Learned estimates of DFT results for possibly hypothetical materials

HfMgIn2AsP2O13 (No. 146) by ML-r2SCAN → effective mass of holes 10.0 m_e
C11H16Cu3N6OS3 (No. 2) by ML-r2SCAN+rVV10 → effective mass of holes 9.5 m_e
Sr2UO2(VO4)2 (No. 12) by ML-r2SCAN → effective mass of holes 6.0 m_e
Th3GeSe3S5 (Pnma) by ML-r2SCAN+rVV10 → effective mass of holes 0.77 m_e
ordered NaMg0.75Zn2.25GaS5 (No. 15) by ML-r2SCAN+rVV10 → effective mass of holes 1.74 m_e
Rh3NO6 (R-3) by ML-r2SCAN+U → effective mass of holes 2.78 m_e
Ag2Sb3Xe2F19 (P-1) by ML-r2SCAN+rVV10 → effective mass of holes 12.9 m_e
K2CuAs2O7 (P-421m) by ML-r2SCAN → effective mass of holes 10.3 m_e
LiLaSe2O8 (No. 82) by ML-r2SCAN → effective mass of holes 5.6 m_e
Rb2MgNpSe4 (C2/c) by ML-r2SCAN → effective mass of holes 3.5 m_e
Sr7W4O19 (No. 144) by ML-r2SCAN → effective mass of holes 17.8 m_e
ordered Cd0.75Zn0.25S (No. 215) by ML-r2SCAN → effective mass of holes 0.90 m_e
Li2PrBO4 (I-42m) by ML-r2SCAN → effective mass of holes 1.70 m_e
Mg2SeTe (P-4m2) by ML-r2SCAN → effective mass of holes 0.99 m_e
SrBe2N2 (No. 140) by ML-r2SCAN → effective mass of holes 1.87 m_e
C14H8ClNiN5O4 (Cc) by ML-r2SCAN+rVV10 → effective mass of holes 10.0 m_e